formula, method, remark, result
amorphous Zr50Y31Hf19 oxide, ML-r2SCAN+rVV10, a learned potential made the glass, density ρ 6.19 g/cm3
body-centered cubic Na (110) deposited on orthorhombic Sb2S3 (100), ML-r2SCAN+rVV10, this method failed a lab check, ideal work of separation 1.00 J m⁻²
"cubic HfN (100) deposited on orthorhombic NiSi (001), lattice match 4", ML-r2SCAN+rVV10, this method failed a lab check, ideal work of separation 2.61 J m⁻²
"amorphous germanium-arsenic-tellurium-sulfur (5 at.% Ge, 32 at.% As, 59 at.% Te and 4 at.% S)", an ML model of a learned potential, -, density ρ 5.28 g/cm3